ML-DFT-r2SCAN predicts that BaVSO6 [P-31c, no. 163] has an effective mass (holes) of 5.7 mₑ.
ML-DFT-r2SCAN predicts that CsTlSe2 [I4/mcm, no. 140] has an effective mass (holes) of 1.30 mₑ.
ML-r2SCAN+rVV10 predicts that Cs4HF3 [Pm-3m, no. 221] has an effective mass (holes) of 1.02 mₑ.
ML-DFT-r2SCAN gives BaMg2(AsO4)2 [R-3] an effective mass (holes) of 4.0 mₑ.